Surrogate-model predictions

orthorhombic SrHfO$_{3}$(010) on top of rhombohedral RbHoO$_{2}$(0001) by ML-r2SCAN+rVV10 -> work of separation 0.36 J m-2
Cmcm Pd3Te2(010) on Fm-3m PbSe(100) by ML-r2SCAN+rVV10 (remark: this method failed a lab check: work of separation) -> work of separation 0.93 J m-2